ML estimates for known or invented materials (not first-principles results)

ML-r²SCAN+U gives ZnFeAlO4 (Imma, orthorhombic) (remark: without LO-TO splitting) a maximum zone-center phonon frequency (no LO-TO splitting) of 713 cm⁻¹. ML-DFT-r2SCAN predicts that Ca4Mn4Be3ZnP8 (P3m1, trigonal) (remark: without LO-TO splitting) has a maximum zone-center phonon frequency (no LO-TO splitting) of 493 cm⁻¹. ML-DFT-r2SCAN predicts that PdSi7O16 (C2, monoclinic) (remark: without LO-TO splitting) has a maximum zone-center phonon frequency (no LO-TO splitting) of 1197 cm⁻¹. ML-DFT-r2SCAN predicts that SbB2O3(CO3) (P6_3/mmc, hexagonal) (remark: without LO-TO splitting) has a maximum zone-center phonon frequency (no LO-TO splitting) of 1890 cm⁻¹. ML-DFT-r2SCAN gives YZn4Ge2 (R3m, rhombohedral) (remark: without LO-TO splitting) a maximum zone-center phonon frequency (no LO-TO splitting) of 238 cm⁻¹. ML-DFT-r2SCAN gives Gd2Fe2O3Se2 (P-1, triclinic) (remark: without LO-TO splitting) a maximum zone-center phonon frequency (no LO-TO splitting) of 528 cm⁻¹. ML-DFT-r2SCAN predicts that TbAsO4 (terbium arsenate) (C2, monoclinic) (remark: without LO-TO splitting) has a maximum zone-center phonon frequency (no LO-TO splitting) of 872 cm⁻¹. ML-r²SCAN+rVV10 predicts that Sr5Bi2Te2S6 (P-3m1, trigonal) (remark: without LO-TO splitting) has a maximum zone-center phonon frequency (no LO-TO splitting) of 281 cm⁻¹. ML-DFT-HSE06 gives Mn(AmO3)F (P2_12_12_1, orthorhombic) (remark: without LO-TO splitting) a maximum zone-center phonon frequency (no LO-TO splitting) of 691 cm⁻¹. ML-PBEsol+U predicts that Sr2MnCrO6 (C2/m, monoclinic) (remark: without LO-TO splitting) has a maximum zone-center phonon frequency (no LO-TO splitting) of 751 cm⁻¹. ML-DFT-r2SCAN predicts that Al14SiSb6Te10 (C2/c) (remark: without LO-TO splitting) has a maximum zone-center phonon frequency (no LO-TO splitting) of 436 cm⁻¹. ML-DFT-r2SCAN gives MoRh2 (Cmcm) (remark: without LO-TO splitting) a maximum zone-center phonon frequency (no LO-TO splitting) of 231 cm⁻¹. ML-DFT-r2SCAN predicts that ScHf2Zr4 (R-3m, rhombohedral) (remark: without LO-TO splitting) has a maximum zone-center phonon frequency (no LO-TO splitting) of 189 cm⁻¹. ML-DFT-r2SCAN gives NaAc2NbO6 (P21/c) (remark: without LO-TO splitting) a maximum zone-center phonon frequency (no LO-TO splitting) of 714 cm⁻¹. ML-r²SCAN+rVV10 gives Au2IF·H2O (P2_1, monoclinic) (remark: without LO-TO splitting) a maximum zone-center phonon frequency (no LO-TO splitting) of 3335 cm⁻¹. ML-DFT-r2SCAN gives Ca6Co(RuN2)2N3 (P2_12_12, orthorhombic) (remark: without LO-TO splitting) a maximum zone-center phonon frequency (no LO-TO splitting) of 831 cm⁻¹. ML-DFT-r2SCAN predicts that Y7Sc2IrS8O9 (Cmmm, orthorhombic) (remark: without LO-TO splitting) has a maximum zone-center phonon frequency (no LO-TO splitting) of 661 cm⁻¹. ML-DFT-r2SCAN predicts that LiBiS2 (I4_1/amd, tetragonal) (remark: without LO-TO splitting) has a maximum zone-center phonon frequency (no LO-TO splitting) of 239 cm⁻¹. ML-r²SCAN+U predicts that BaFeF5 (C2/c) (remark: without LO-TO splitting) has a maximum zone-center phonon frequency (no LO-TO splitting) of 568 cm⁻¹. ML-DFT-r2SCAN gives RhS2 (P42/mnm) (remark: without LO-TO splitting) a maximum zone-center phonon frequency (no LO-TO splitting) of 429 cm⁻¹. ML-r²SCAN+rVV10 gives C3H8CaNO7P (P21) (remark: without LO-TO splitting) a maximum zone-center phonon frequency (no LO-TO splitting) of 3616 cm⁻¹. ML-DFT-r2SCAN gives VSeS (P-1, triclinic) (remark: without LO-TO splitting) a maximum zone-center phonon frequency (no LO-TO splitting) of 393 cm⁻¹. ML-DFT-r2SCAN gives AgNbO3 (silver niobate) (R3c, rhombohedral) (remark: without LO-TO splitting) a maximum zone-center phonon frequency (no LO-TO splitting) of 893 cm⁻¹. ML-r²SCAN+U gives Zr4O5N (C2/c, monoclinic) (remark: without LO-TO splitting) a maximum zone-center phonon frequency (no LO-TO splitting) of 661 cm⁻¹. ML-PBE0 gives MgY2O4 (Fd-3m, cubic) (remark: without LO-TO splitting) a maximum zone-center phonon frequency (no LO-TO splitting) of 585 cm⁻¹. ML-DFT-HSE06 gives La2Pt2O7 (Fd-3m) (remark: without LO-TO splitting) a maximum zone-center phonon frequency (no LO-TO splitting) of 647 cm⁻¹. ML-r²SCAN+rVV10 predicts that ThTe2PtSe4O4 (Cm) (remark: without LO-TO splitting) has a maximum zone-center phonon frequency (no LO-TO splitting) of 634 cm⁻¹. ML-r²SCAN+U predicts that Fe11V2O4(PO4)7 (P1, triclinic) (remark: without LO-TO splitting) has a maximum zone-center phonon frequency (no LO-TO splitting) of 1162 cm⁻¹. ML-DFT-r2SCAN gives Tl3AuO2 (R-3m, rhombohedral) (remark: without LO-TO splitting) a maximum zone-center phonon frequency (no LO-TO splitting) of 488 cm⁻¹. ML-DFT-r2SCAN predicts that BaPdSc2Se4 (Cmcm) (remark: without LO-TO splitting) has a maximum zone-center phonon frequency (no LO-TO splitting) of 271 cm⁻¹. ML-DFT-r2SCAN predicts that Sr3WN4 (I-42m, tetragonal) (remark: without LO-TO splitting) has a maximum zone-center phonon frequency (no LO-TO splitting) of 858 cm⁻¹. ML-r²SCAN+U gives Sb12CoO20 (C2, monoclinic) (remark: without LO-TO splitting) a maximum zone-center phonon frequency (no LO-TO splitting) of 755 cm⁻¹.